Estimated by a model fitted to DFT

formula, functional, work of separation [J m-2]
film of SrMg2As2(10-11) on tetragonal GeO2(110), estimated r²SCAN+rVV10, 0.79